intermetallic La2CuZn3(20-1) (space group Cm, no. 8) was studied in an ML model of the study of adsorption in HSE06 (starting from r²SCAN's structures), where its adsorption energy of CO by HSE06 equals -1.47 eV.
Within an ML model of a dielectric-dependent hybrid + SOC, the β-Ga1.25Al0.75O3–β-Ga0.5Al1.5O3 heterointerface, pseudomorphic on β-Ga2O3(−201) (remark: this method failed a lab check) is found to have an electron barrier from the first layer into the second of 0.63 eV.
Al3InAgPd3 (space group C2/m) was studied in ML-DFT-r2SCAN, where its bulk modulus equals 126 GPa.
Within ML-r²SCAN and r²SCAN+rVV10, Mg2TeSe (space group Cm, no. 8) is found to have an electronic permittivity of 4.71.
Within ML-r²SCAN+rVV10, CaZrPOx glass (Ca:Zr:P = 42:35:23) (remark: a learned potential made the glass) is found to have a density of 3.82 g/cm³.
intermetallic V2WIr3 (space group P4/mmm, no. 123) was studied in ML-DFT-r2SCAN, where its estimated band gap equals 0.00 eV.
Within ML-r²SCAN+rVV10, P-3m1 AgScSe2(10-12) on C2/c LiTa3O8(110) (remark: this method failed a lab check) is found to have a work of separation of 0.85 J/m².
the ZnSe–Sn0.0625Ge0.9375 heterointerface, pseudomorphic on GaAs(001) was studied in ML-HSE06 + SOC (remark: this method failed a lab check), where its hole barrier from the first layer into the second equals -1.63 eV.
Within ML-r²SCAN+rVV10, Ac4YS7 (space group Fmm2) is found to have a plasma frequency of 1.90 eV.
Within ML-DFT-r2SCAN, amorphous Hf63W37 oxide (remark: a learned potential made the glass) is found to have a static dielectric constant of 14.4.
A neutral bismuth monovacancy (V_{Bi}) in lanthanum bismuth oxide (LaBiO4) (space group P2_1/c, no. 14) (Bi-rich limit) was studied in ML-DFT-r2SCAN, where its formation energy equals 7.41 eV.
Within ML-DFT-HSE06, the (110) surface of Bi4V2O11 (space group Cc) (from the bulk band edges) is found to have an ionization energy of 6.87 eV.